Properties predicted by machine learning for materials that may not exist.

ML-r²SCAN with HSE06 band edges run on As2CaGa2 [R-3m, No. 166], point defect C_As, at the chemical potential limit most favorable to the defect (remark: further charges may be stable) finished: formation energy ΔE_f with the Fermi level at the center of the bandgap = 1.14 eV
ML-r²SCAN with HSE06 band edges run on CaSc2O4 (calcium scandate) [Cmcm, No. 63], point defect Hf_O, at the chemical potential limit most favorable to the defect (remark: further charges may be stable) finished: formation energy ΔE_f with the Fermi level at the center of the bandgap = 0.55 eV
an ML model of the study of a defect (r²SCAN, against HSE06's band edges, with one trapped carrier's self-interaction removed) run on sillenite Bi12GeO20, point defect Na_i (remark: further charges may be stable) finished: defect formation energy at mid-gap under the most favorable growth conditions = 1.12 eV
ML-r²SCAN+rVV10 with HSE06 band edges run on K3P2Sm [P-1, No. 2], point defect V_Sm, at the chemical potential limit most favorable to the defect (remark: further charges may be stable) finished: formation energy ΔE_f with the Fermi level at the center of the bandgap = 2.10 eV
an ML model of the study of a defect (r²SCAN, against HSE06's band edges) run on ordered CuIn0.5Al0.5Se0.5S1.5 [P1, No. 1], point defect Mg_In (remark: further charges may be stable) finished: defect formation energy at mid-gap under the most favorable growth conditions = 0.13 eV
ML-r²SCAN with HSE06 band edges run on As3Ge2Na2Si4Te4 [C2/m, No. 12], point defect Y_Na, at the chemical potential limit most favorable to the defect (remark: further charges may be stable) finished: formation energy ΔE_f with the Fermi level at the center of the bandgap = 1.71 eV
ML-r²SCAN+rVV10 with HSE06 band edges run on MgCd3Te4 [I-42m], Be on Cd's site, in the growth that favours it most (remark: further charges may be stable) finished: formation energy ΔE_f with the Fermi level at the center of the bandgap = 0.29 eV
ML-r²SCAN with HSE06 band edges run on Sc4Ti4TeO16 [Fd-3m], O vacancy, in the growth that favours it most (remark: further charges may be stable) finished: formation energy ΔE_f with the Fermi level at the center of the bandgap = 1.66 eV
ML-r²SCAN with HSE06 band edges run on BaCa2O8P2 [R-3, No. 148], point defect Li_Ba, at the chemical potential limit most favorable to the defect (remark: further charges may be stable) finished: formation energy ΔE_f with the Fermi level at the center of the bandgap = -0.47 eV
ML-r²SCAN with HSE06 band edges run on GaIn3P4 [P-43m], P on In's site, in the growth that favours it most (remark: further charges may be stable) finished: formation energy ΔE_f with the Fermi level at the center of the bandgap = 1.50 eV
ML-r²SCAN with HSE06 band edges run on ordered MgSiAs1.5P0.5 [C2, No. 5], point defect Se_P, at the chemical potential limit most favorable to the defect (remark: further charges may be stable) finished: formation energy ΔE_f with the Fermi level at the center of the bandgap = 0.98 eV
ML-r²SCAN+rVV10 with HSE06 band edges run on ordered Hf0.5Ti0.5S2 [C2/m, No. 12], point defect V_S, at the chemical potential limit most favorable to the defect (remark: further charges may be stable) finished: formation energy ΔE_f with the Fermi level at the center of the bandgap = 0.55 eV